Values estimated by a neural network for possibly hypothetical materials (not calculations):

ML-r2SCAN+U and HSE06 gives VP2Se7 [#4] a maximum effective transverse piezoelectric coefficient e31,f of 0.147 C/m².

ML-r²SCAN gives Sr5Al20Zn3Cr2Pd6Rh4 [#187] an ε″ (interband, 5 eV) of 6.38.

ML-r2SCAN+rVV10 gives the B-terminated HfB2(0001) (aluminium diboride type)–Rh(111) interface a film–substrate separation of 1.90 Å.

ML-HSE06 predicts that antisite germanium on the lithium sublattice (Ge(Li)) in Li2MgGeO4 (lithium magnesium germanate) [#121] (remark: further charges may be stable) has an Ec − ε(+1/0) of 0.95 eV.

ML-r2SCAN shifted to the HSE06 gap predicts that RbP4N7 [P42212] has a predicted excess of the optical onset over the energy gap of 0.326 eV.

ML-r²SCAN gives Y2Ga3Sc3(CoO3)8 [#2] a density-of-states mass of conduction electrons of 4.0 m_e.

ML-r2SCAN+rVV10 gives ordered Cs0.2K0.8Br [#71] a V/N of 37.5 Å³ per atom.

ML-r²SCAN predicts that Bi4La6Te15 (bismuth lanthanum telluride) [#15] has a r2SCAN band gap before spin-orbit correction of 0.91 eV.